Estimates, from a fitted model

# ML-estimated incompressibility [GPa]; ML-estimated enthalpy of formation [eV/atom]; ML-estimated Debye temperature Θ_D [K]; ML-estimated Young's modulus [GPa]
Fe0.9Mn0.1 | 142, 0.00, 437, 200
FeW | 288, 0.05, 385, 310
Hf5N2 (space group C2/c) | 171, -1.19, 297, 230
SrMgC2O6 | 83, -2.43, 492, 100
La4Ho2Si3O15 | 125, -3.72, 423, 150
Co2CrSi | 228, -0.35, 490, 280
In5IrEu (space group P4/mmm) | 72, -0.45, 206, 90
Gd1.8Y0.2Ir2O7 | 191, -2.31, 381, 190